{"formula": "Pa3Fe3Bi2Sb3As2", "sg": "P-1, no. 2", "xc": "ML-HSEsol", "remark": "without LO-TO splitting", "highest-frequency Γ mode without LO–TO splitting [1/cm]": 248}
{"formula": "CuAlSe2", "sg": "I-42d, no. 122", "case": "substitutional Br impurity at the Se site", "xc": "ML-DFT-HSE06", "remark": "further charges may be stable", "trap level Et − Ev (0/+) [eV]": 2.02}
{"formula": "amorphous Hf22Si65Te13", "xc": "ML-r2SCAN+rVV10", "remark": "a learned potential made the glass", "elastic modulus (E) [GPa]": 84}
{"formula": "CaMgSi", "sg": "Pnma, no. 62", "case": "paired Ca-on-Mg and Mg-on-Ca antisites, charge: 0", "xc": "ML-DFT-r2SCAN", "defect formation energy E_form of a closely spaced antisite pair [eV]": 1.34}
{"formula": "C6H11NO", "sg": "C2/c", "xc": "ML-DFT-HSE06", "predicted bandgap energy [eV]": 6.20}
{"formula": "CeTh6ZrO16", "sg": "R-3m", "xc": "ML-DFT-r2SCAN", "optical permittivity ε_opt": 4.98}
{"formula": "Li4MgTeO6", "sg": "C2, no. 5", "xc": "ML-DFT-HSE06", "predicted bandgap energy [eV]": 5.42}
{"formula": "In0.1875Ga0.8125As/Al0.75Ga0.25As grown on InP(001)", "xc": "ML-HSE06 with spin–orbit coupling", "remark": "this method failed a lab check", "ΔEv (In0.1875Ga0.8125As relative to Al0.75Ga0.25As) [eV]": 0.36}
{"formula": "SnGe2Si", "sg": "I-42d", "xc": "ML-DFT-r2SCAN", "directionally averaged lattice thermal conductivity κl at 300 K for a monoisotopic composition (Peierls–Boltzmann equation, r2SCAN) [W m-1 K-1]": 34}
{"formula": "largely disordered HfAl/a-Al2O3 interface", "xc": "ML-DFT-r2SCAN", "remark": "a learned potential made the glass; this method failed a lab check", "effective work function (EWF) [eV]": 3.66}
{"formula": "In0.375Al0.25Ga0.375As/Al0.5625Ga0.4375As0.4375Sb0.5625 grown on InP(110)", "xc": "ML-HSE06 with spin–orbit coupling", "remark": "this method failed a lab check", "ΔEc (Al0.5625Ga0.4375As0.4375Sb0.5625 relative to In0.375Al0.25Ga0.375As) [eV]": 0.74}
{"formula": "(110) Zr4Co2In4Ga surface", "sg": "Cmm2, no. 35", "xc": "ML-DFT-r2SCAN", "surface energy σ [J/m^2]": 1.43}
{"formula": "Sc3O4", "sg": "P-3, no. 147", "xc": "ML-DFT-r2SCAN", "unscreened plasma frequency [eV]": 2.10}
{"formula": "MgTa2Pt9", "sg": "P4/mmm, no. 123", "xc": "ML-DFT-r2SCAN", "shear modulus [GPa]": 112}
{"formula": "P42/mnm CoF2(101) on F-43m DyNiSb(110)", "xc": "ML-r2SCAN+rVV10 with HSE06 band edges", "remark": "4f levels left out", "ΔEv (CoF2 relative to DyNiSb) [eV]": -2.87}
{"formula": "FrCs3Ni4I12", "sg": "P63/mmc, no. 194", "xc": "ML-r2SCAN+U+rVV10 and HSE06", "static dielectric constant ε0": 7.9}
{"formula": "SmMgHSeS", "sg": "C2, no. 5", "xc": "ML-GW (G₀W₀@r2SCAN)", "remark": "4f levels left out", "predicted bandgap energy [eV]": 3.69}
{"formula": "ZrV2Ni12H15I4", "sg": "I41/a, no. 88", "xc": "ML-DFT-r2SCAN", "bulk elastic modulus [GPa]": 49.9}
{"formula": "CrGe(PO4)2", "sg": "P21/m, no. 11", "case": "for T = 300 K", "xc": "ML-r2SCAN+U", "lattice thermal conductivity κl in the absence of isotopic disorder [W m-1 K-1]": 6.3}
{"formula": "GaAs0.4375P0.5625/aluminum arsenide grown on Si0.90625Ge0.09375(001)", "xc": "ML-HSE06 with spin–orbit coupling", "remark": "this method failed a lab check", "ΔEv (GaAs0.4375P0.5625 relative to AlAs) [eV]": 0.25}
{"formula": "In0.125Ga0.875As0.125Sb0.875/Al0.5625Ga0.4375As0.625Sb0.375 grown on InP(001)", "xc": "ML-HSE06 with spin–orbit coupling", "remark": "this method failed a lab check", "ΔEc (Al0.5625Ga0.4375As0.625Sb0.375 relative to In0.125Ga0.875As0.125Sb0.875) [eV]": 0.22}
{"formula": "ScMgCu4", "sg": "F-43m", "xc": "ML-DFT-r2SCAN", "unscreened plasma frequency [eV]": 5.06}
{"formula": "CuSb3WS3O5", "sg": "P-1, no. 2", "xc": "ML-DFT-r2SCAN", "predicted bandgap energy [eV]": 0.90}
{"formula": "Ba2RuNbO6", "sg": "R-3, no. 148", "xc": "ML-DFT-r2SCAN", "mh [m_e]": 3.08}
{"formula": "In0.5Ga0.5As/Hg0.25Cd0.75S0.8125Te0.1875 grown on InP(001)", "xc": "ML-HSE06 with spin–orbit coupling", "remark": "this method failed a lab check", "ΔEc (Hg0.25Cd0.75S0.8125Te0.1875 relative to In0.5Ga0.5As) [eV]": -0.16}
{"formula": "Ca3MgSn2(CO3)6", "sg": "P21, no. 4", "case": "for T = 300 K", "xc": "ML-r2SCAN+U", "lattice thermal conductivity κl in the absence of isotopic disorder [W m-1 K-1]": 1.03}
{"formula": "P63/mmc Zn(10-10) on Fm-3m K2S(111)", "xc": "ML-r2SCAN+rVV10 with HSE06 band edges", "remark": "this method failed a lab check", "φBn [eV]": 1.07}
{"formula": "amorphous Ge17In5Te78", "xc": "ML-r2SCAN with HSE06's shift", "remark": "a learned potential made the glass; this method failed a lab check", "predicted optical band gap Eg from the Tauc plot [eV]": 0.60}
{"formula": "Fe44Cr28Si14P14 glass", "xc": "ML-DFT-r2SCAN", "remark": "a learned potential made the glass", "mass density ρm [g/cm^3]": 6.40}
{"formula": "Ba2Si3O8", "sg": "C2/m, no. 12", "xc": "ML-DFT-r2SCAN", "optical permittivity ε_opt": 2.93}
{"formula": "gallium antimonide/Hg0.6875Cd0.3125Se grown on CdS0.125Se0.875(110)", "xc": "ML-HSE06 with spin–orbit coupling", "remark": "this method failed a lab check", "ΔEv (GaSb relative to Hg0.6875Cd0.3125Se) [eV]": 0.81}
{"formula": "Y2HfSnW2O12", "sg": "P2", "case": "Y vacancy, in the growth that favours it most", "xc": "ML-r2SCAN with HSE06 band edges", "remark": "further charges may be stable", "energy of defect formation with the Fermi level at the gap centre [eV]": 1.13}